These calculated values have been blurred a little, so none is exact

* m-ZrO2, O interstitial paired with Ge occupying one Zr site at nearest-neighbour distance: approximate HSE06 binding energy (positive if they attract) (Ge_Zr(0) + O_i(+1) → Ge_Zr–O_i(+1)) 0.67 eV
* low quartz (SiO2), nearest-neighbor pair of a H_i interstitial and a N atom occupying an O site: approximate HSE06 pair binding energy for a Fermi level at mid-gap 4.07 eV
* zinc-blende BAs, silicon in place of one boron atom beside an arsenic atom occupying a boron site: approximate HSE06 energy gain upon As_B(0) + Si_B(+1) → As_B–Si_B(+1) -0.02 eV
* diamond-cubic Ge [Fd-3m], gallium atom occupying a germanium site next to an indium atom occupying a germanium site: approximate HSE06 complex binding energy for total charge -1 0.21 eV